Surrogate-model predictions

crystal	symmetry	system	theory	remark	result
α-quartz SiO2	P3221	substitutional Cd on the Si site directly beside substitutional Ga on the Si site	ML-estimated HSE06	shallow levels aren't counted	position of the -2/-3 level above the VBM 4.5 eV
monoclinic HfO2	-	nearest-neighbour pair of the Ag-on-Hf substitution and Zr occupying one Hf site	ML-HSE06	shallow levels aren't counted	-2/-3 charge-state transition energy above the VBM 2.02 eV
hexagonal GaN	-	single Zr atom replacing Ga with Si at a site normally held by N as its nearest neighbour	ML-estimated HSE06	shallow levels aren't counted	+4/+2 charge-state transition energy above the VBM 0.09 eV
HfZrO4	Pc	nearest-neighbour pair of Te on the O sublattice and Sr at a site normally held by Hf, an ordered alloy	estimated HSE06	shallow levels aren't counted	transition level above valence band (-2/-4) 5.44 eV
4H-SiC	P63mc	Pt_C-Ti_Si complex	surrogate HSE06	shallow levels aren't counted	+1/0 thermodynamic level (from VBM) 1.5 eV
monoclinic Ga2O3	-	Al_Ga-N_O complex	ML-estimated HSE06	shallow levels aren't counted	transition level above valence band (+3/+2) 0.88 eV
θ-Al2O3	-	phosphorus atom occupying an oxygen site next to a sodium atom at an interstitial site	ML-estimated HSE06	shallow levels aren't counted	+5/+4 level relative to the VBM 0.07 eV
rutile GeO2	-	Nb replacing a Ge atom next to a Li atom at an interstitial site	ML-HSE06	shallow levels aren't counted	thermodynamic charge transition level (+2/0) from the valence band 3.72 eV